# Machine-learning estimates for possibly hypothetical materials (not calculations)

Within ML-HSE06, Ba4CeSi3O12 [C2/m] is found to have a predicted smallest direct gap of 3.96 eV.
Within ML-r2SCAN+rVV10, TeO [P1] is found to have a predicted smallest direct gap of 1.55 eV.